Learned estimates of DFT results (not calculations):

With ML-DFT-r2SCAN, we obtain for a (203) slab of Pt2Zn (Pnma) an adsorption energy of O by r2SCAN of 1.0 eV.

With ML-RPBE, we obtain for a (010) slab of Fe2P3O10Cl (Pmn2_1) an adsorption energy of C by RPBE of 4.4 eV.

With an ML model of the study of adsorption in HSE06+D4 (starting from r²SCAN's structures), we obtain for the (11-24) surface of TaNb4S8 (P63/mmc) an adsorption energy of H by HSE06+D4 of -0.6 eV.

With ML-RPBE, we obtain for the (010) surface of Ce3Sn2Si (Cmcm) an adsorption energy of O by RPBE of -1.8 eV.

With ML-RPBE, we obtain for a (11-1) slab of LaPd9Cu3 (C2/m) an adsorption energy of CO by RPBE of -1.7 eV.

With ML-RPBE, we obtain for a (111) slab of Zr2NiAl5 (Pbam) an adsorption energy of OOH by RPBE of 2.3 eV.

Calculations on a (101) slab of LaAs (Immm) with ML-RPBE yield an adsorption energy of H by RPBE of 0.1 eV.

With ML-RPBE, we obtain for a (001) slab of Hf2TaBi (P4/mmm) an adsorption energy of CO by RPBE of -2.4 eV.

With an ML model of the study of adsorption in HSE06 (starting from r²SCAN's structures), we obtain for a (0001) slab of Co2Ge3 (P-3m1) an adsorption energy of HCOO by HSE06 of -1.0 eV.

With ML-RPBE, we obtain for the (30-32) surface of LiYSi (P-62m) an adsorption energy of OH by RPBE of -2.1 eV.

Calculations on a (11-1) slab of Sc5Se8 (C2/m) with ML-BEEF-vdW, on RPBE's structures yield an adsorption energy of OH by BEEF-vdW of 0.0 eV.

With ML-DFT-r2SCAN, we obtain for a (001) slab of Hf3Tc2Cd (P4/mmm) an adsorption energy of F by r2SCAN of -2.4 eV.